ML-r²SCAN gives InGaP2(001) covered by TiIr a specific interfacial energy of 0.41 J/m2. ML-r²SCAN predicts that SrIr2B2 (Fddd) (remark: without LO-TO splitting) has a top zone-centre optical mode of 793 1/cm. ML-r²SCAN+rVV10 with HSE06 band edges predicts that Hf(0001) bonded to LiCl(110) has an n-type barrier height of 2.75 eV. ML-r²SCAN gives the a-SiO2/a-HfO2 heterostructure with a ternary oxide interlayer of 50 cation% Ga and 50 cation% Ti (remark: a learned potential made the glass; this method failed a lab check; the HfO2 is largely crystalline) a threshold-voltage change (ΔVTH) of 0.046 V. ML-r²SCAN+rVV10 predicts that NaTi5O4 (11-20) (P63/mmc) has a surface energy of 1.85 J/m2. ML-r²SCAN+rVV10 predicts that Cd2Zn5Br12 (Cm) has an E_f of -0.93 eV atom⁻¹. ML-r²SCAN predicts that BeZn8Te2Se7 (P-1) has a total (electronic + ionic) dielectric constant of 9.7. ML-r²SCAN, quasi-harmonic to first order predicts that Ta3Si (Cmcm) has a direction-averaged linear expansion coefficient αL(300 K) computed with the r2SCAN functional of 5.8 ×10⁻⁶ K⁻¹. ML-HSE06 gives Si32.5Mg3.2O56.6N7.7 glass (remark: a learned potential made the glass) a predicted bandgap energy with band tails included of 5.05 eV. ML-BEEF-vdW, on RPBE's structures predicts that the (010) surface of HgGa2O4 (Pc) has an O adsorption energy (BEEF-vdW) of 3.16 eV. ML-r²SCAN+rVV10 predicts that C15H14BrN (Cc) has an effective mass of a hole (m*h) of 9.1 mₑ. ML-HSE06 gives a strontium antisite on the copper site in SrCu2S2 (I41/amd) (remark: further charges may be stable) a (+/0) charge transition level above the VBM of 2.46 eV. ML-r²SCAN gives Y3Fe4Si6 (Cmmm) a modulus of rigidity of 79 GPa. ML-r²SCAN+rVV10 with HSE06 band edges predicts that Mg on Ga's site in CdGa4Sb4Se (R3m) (remark: further charges may be stable) has a (0/-) charge transition level above the VBM of 0.02 eV. ML-r²SCAN gives Ta9Pt8AuGa2Si7 (I-4m2) (temperature: 300) a κL (avg., isotopically pure, 300 K, r2SCAN-BTE) of 22.3 W/m·K. ML-r²SCAN+U gives AgPd(VO4)2 (P-1) a modulus of rigidity of 32.9 GPa.